- SnSrTe2 (R3m): ML-r2SCAN+rVV10 valence-band hole effective mass within the ab plane 0.52 mₑ
- CuHgGaTe3 (Cm): ML-r2SCAN+rVV10 θD (from mean phonon frequency) 220 K
- ErMnSb (F-43m): ML-r²SCAN (remark: 4f moments left out) max. atomic moment 4.1 μB
- Ag3PS (P2_1/m): ML-r²SCAN minimum unscreened ħω_p over polarizations 1.53 eV
- HoPtCr (Pm-3m): ML-r²SCAN atomic volume 18.9 Å^3/atom
- Ca2AsCo (Cmcm): ML-r2SCAN+rVV10 DOS at the Fermi level 0.195 per eV per atom
- ZnBe2S3 (Cmc21): ML-r2SCAN+rVV10 zero-point energy 62.7 meV/atom
- SrFeBV2O8(OH)2 (C2/c): ML-r2SCAN+U C33 136 GPa
- Cr3VN2 (Imma): ML-r²SCAN Poisson's ratio ν 0.201
- ordered Mg0.25Zn0.75S (I-42m), nickel atom occupying a magnesium lattice site (NiMg), under the most favorable growth conditions for the defect: ML-r2SCAN with HSE06 band edges (remark: further charges may be stable) formation energy E_f of the defect with charge +2 for a Fermi level at the top of the valence band 0.32 eV
- Li4PbNiO6 (C2): ML-r2SCAN+U valence-band separation Ev1 − Ev2 within the VBM spin channel 0.074 eV
- FePtP6 (P2/c): ML-r2SCAN shifted to the HSE06 gap refractive index at 589 nm 4.90